Estimates, from a fitted model

TiSO (ML-estimated lattice contribution to the thermal conductivity: 5.9 W/(m K))